Output of a DFT surrogate for materials that may not exist (not calculations)

Compound  Space group  Case  Theory  Remark  Result
MgNb<sub>4</sub>Ru<sub>5</sub>  P4/mmm, No. 123  -  ML-DFT-r2SCAN  -  bulk modulus 207 GPa
Zr<sub>6</sub>C<sub>5</sub>As<sub>2</sub>  P-3m1, No. 164  -  ML-r2SCAN, quasi-harmonic to first order  -  mean linear thermal expansion at 300 K by r2SCAN 7 10⁻⁶/K
Rb2SrZrSi2O7F2  P21/c  -  ML-DFT-HSE06  -  predicted band gap 6.3 eV
Hg<sub>3</sub>(VO<sub>4</sub>)<sub>2</sub>  C2/m, No. 12  -  ML-DFT-r2SCAN  -  mean electron mass 0.8 m_e
TiNbMoAl  P4mm  -  ML-DFT-r2SCAN  -  phonon-limited resistivity at 300 K 33 μΩ cm
K<sub>2</sub>Ge<sub>5</sub>Mo<sub>3</sub>O<sub>20</sub>  Pnc2, No. 30  -  ML-r2SCANh  -  electronic permittivity 3.3
CuGdGaO<sub>4</sub>  Imma, No. 74  at 300 kelvin  ML-r2SCAN+U  -  isotopically pure lattice thermal conductivity 8 W/(m K)
1L-HfS<sub>2</sub>/As(0001) interface  -  -  ML-r2SCAN+rVV10  -  unrelaxed work of separation 0.3 J/m²
ScCuGa<sub>5</sub>  P4/mmm, No. 123  -  ML-DFT-r2SCAN  -  energy of formation -0.3 eV/atom
Be<sub>3</sub>SiB<sub>2</sub>  Pn-3m, No. 224  -  ML-DFT-r2SCAN  without LO-TO splitting  top optical phonon 854 cm-1
β-(In<sub>0.25</sub>Ga<sub>0.75</sub>)<sub>2</sub>O<sub>3</sub>/β-AlIn<sub>0.5</sub>Ga<sub>0.5</sub>O<sub>3</sub> (substrate: β-Al<sub>1.5</sub>Ga<sub>0.5</sub>O<sub>3</sub>(−201))  -  -  an ML model of a dielectric-dependent hybrid+SOC  this method failed a lab check  electron barrier from the first layer into the second 0.5 eV
SiFeO3  R-3  La on O's site  an ML model of the study of a defect (r2SCAN+rVV10, against HSE06's band edges)  further charges may be stable  defect's formation energy in mid-gap, under the growth that favours it 6.7 eV
Pd<sub>5</sub>IrSe<sub>12</sub>  C2/m, No. 12  -  ML-r2SCAN+rVV10  -  energy of formation -0.3 eV/atom
SrGaAlTe<sub>4</sub>  I-42m, No. 121  -  ML-DFT-PBEsol  -  energy of formation -0.8 eV/atom
Pmmn TaNi3(010) on Pnma ThS2(100)  -  -  ML-r2SCAN+rVV10 with HSE06 band edges  this method failed a lab check  electron barrier 0.0 eV
amorphous SiO<sub>2</sub> with a crystalline Nb<sub>3</sub>TaN<sub>4</sub> metal gate  -  -  ML-DFT-r2SCAN  a learned potential made the glass  unrelaxed work of separation 0.5 J/m²
Mo<sub>2</sub>C(010)/tetragonal PbTiO<sub>3</sub>(100)  -  -  ML-r2SCAN+rVV10 with HSE06 band edges  this method failed a lab check  electron barrier 0.5 eV
TiWSi  Fddd  (011) surface  ML-DFT-r2SCAN  -  adsorption energy of H by r2SCAN -1.0 eV
amorphous SiO<sub>2</sub>/HfO<sub>2</sub> with a mixed-oxide dipole layer (50% W, 50% Sr)  -  -  ML-DFT-r2SCAN  a learned potential made the glass; this method failed a lab check; the HfO2 is largely crystalline  threshold shift -0.67 V
MgI<sub>2</sub>(0001)/O(111) (Fd-3m) junction  -  -  ML-r2SCAN+rVV10 with HSE06 band edges  -  valence offset (film less substrate) 0.6 eV
V<sub>2</sub>Be<sub>3</sub>Si  R-3m, No. 166  -  ML-DFT-r2SCAN  -  plasma frequency 2.5 eV
Cs<sub>5</sub>LiTa<sub>4</sub>S<sub>13</sub>  Fddd, No. 70  -  ML-DFT-r2SCAN  -  electronic permittivity by r2SCAN 3.8
fcc elemental tantalum  -  isolated Al impurity  ML-DFT-r2SCAN  -  heat of solution from its element -0.5 eV
amorphous ZrO<sub>2</sub> with a BaOs metal gate  -  -  ML-DFT-r2SCAN  a learned potential made the glass  unrelaxed work of separation 2.3 J/m²
YBiO<sub>2</sub>Cl<sub>2</sub>  P4mm, No. 99  -  ML-DFT-r2SCAN  -  energy of formation -2.5 eV/atom
Sr<sub>2</sub>GaNbO<sub>6</sub>  Fm-3m, No. 225  -  ML-DFT-r2SCAN  -  static permittivity 34
Rb4LaYPu2S8  P2/m  -  ML-r2SCAN+rVV10  -  hole mass 8 m_e
Sn(100) on AlPO4(10−12) (berlinite structure)  -  -  ML-r2SCAN+rVV10 with HSE06 band edges  -  electron barrier 2.7 eV
LaSc4Te3S3  P63/mmc  -  ML-DFT-PBEsol  -  bulk modulus 74 GPa
Cs<sub>2</sub>MgTiS<sub>4</sub>  P1, No. 1  -  ML-r2SCAN+rVV10  without LO-TO splitting  top optical phonon 464 cm-1
La2Ni4GaSi3  P-4m2  -  ML-DFT-r2SCAN  -  energy of formation -0.7 eV/atom
amorphous HfO<sub>2</sub> with a LaMg metal gate  -  -  ML-DFT-r2SCAN  a learned potential made the glass  unrelaxed work of separation 2.7 J/m²